Estimated by a model fitted to DFT

estimated r2SCAN+rVV10 predicts that cubic Sc₃InN(111)/orthorhombic Cu₃Sn(001) has a work of separation of 2.57 J/m².